ML-r²SCAN+rVV10 gives amorphous Zn62Ni13Si13In12 oxide (remark: a learned potential made the glass) a Young's modulus of 92 GPa.
ML-HSE06 predicts that Al on Mg's site in Mg2SeS (P3m1) (remark: further charges may be stable) has a transition level above valence band (+1/0) of 3.68 eV.
ML-PBEsol predicts that Al3C (P21/m) has a predicted band gap of 0.00 eV.
ML-HSE06 gives amorphous Si79Ta17Al4 oxide (remark: a learned potential made the glass) a predicted gap with tail states of 5.29 eV.